Estimates, from a fitted model

For each compound: ML-estimated forbidden gap [electron-volts]; ML-estimated volume per atom [Å³]; ML-estimated melting point [kelvin]; ML-estimated CTE [10⁻⁶ K⁻¹]; ML-estimated energy of formation [eV atom⁻¹]
Y3Ga3H2S10 3.03 21 1169 10.0 -1.40
K2PtC4Cl2I4 2.00 29 643 30.8 -0.42
SrCaZnAs2 1.34 25 1510 14.5 -1.08
AlHO1.6F0.4 7.94 8.2 1339 10.1 -2.69
Rb6Be2Sn3Br18Cl4 2.82 34 631 37.4 -1.44
MnCu7Te5I 0.87 22 1075 16.1 -0.23
arsenic trifluoride 6.23 16.5 299 36.2 -2.19
PtCeSe3 0.61 23 1506 12.6 -1.24
H1.9F0.1 12.81 11.7 42.1 42.5 -0.05
HgSb0.92P0.08 0.44 28 521 17.1 0.02
In2Te3P6O24 4.50 13.4 1087 14.0 -2.02
RbNa8(La7O12)3 4.93 16.1 2004 14.5 -3.30
Co2Si0.98Ge0.02O4 3.80 10.5 1674 10.2 -2.08
Ca0.8Ba0.2CuO2 1.34 13.1 1609 13.4 -1.99
Ba0.8Ca0.2CeN2 (No. 194) 1.71 18.0 1864 9.8 -1.40
Y(KSe)3 2.62 33 1241 23.5 -1.69